# Neural-network predictions for possibly hypothetical materials

[ML-DFT-r2SCAN] MoHfC2 (R-3m, no. 166), C–Hf antisite pair, charge: 0: energy to exchange two nearby atoms = 12.18 eV
[ML-DFT-r2SCAN] La15Yb3Tl6Si2Ni6 (Im-3m, no. 229): bulk modulus = 49.7 GPa